TbRuGe datasheet
ML-estimated Debye temperature (typ.): 283 K